MnS₄Sn₂ [Cmmm, #65] was studied in ML-r2SCAN meta-GGA, where its estimated band gap equals 0.00 eV. Within ML-HSE06 hybrid DFT, AgBa₃Sn [P2₁/m, #11] is found to have an estimated band gap of 0.00 eV. Within ML-HSE06 hybrid DFT, Ca4SnTe5 [I4/mmm] is found to have an estimated band gap of 0.89 eV. Within ML-r2SCAN meta-GGA, Zr4Ti4Co2CuRh [C222] is found to have a bulk modulus of 133 GPa. the AuP₃Sn₂ (010) surface [Cc, #9] was studied in ML-r2SCAN meta-GGA, where its work function equals 4.78 eV. maleevite (B₂BaO₈Si₂) was studied in ML-r2SCAN meta-GGA, where its hole mass equals 12.0 m_e. Ca₅O₁₅Ta₄ [P1̄, #2] was studied in ML-r2SCAN meta-GGA, where its estimated band gap equals 3.98 eV. Within ML-r2SCAN+rVV10, Cr(110) in contact with MoN(0001) (δ-MoN structure) (remark: this method failed a lab check) is found to have a work of separation of 4.65 J/m². Within ML-r2SCAN+rVV10, ZrCl₂(0001) deposited on LiZn(111) (remark: this method failed a lab check) is found to have a work of separation of 0.41 J/m². Tl(0001) in contact with Ta-terminated Ta₂N(101̄1) (ε-Fe2N structure) was studied in ML-r2SCAN+rVV10 (remark: this method failed a lab check), where its work of separation equals 2.44 J/m². the O₆PbTa₂ (100) surface [Pnma, #62] was studied in ML-r2SCAN meta-GGA, where its ionization energy equals 5.57 eV. Ba3MgZnBi4P5 [I-4m2] was studied in ML-r2SCAN+rVV10, where its formation energy equals -0.67 eV/atom.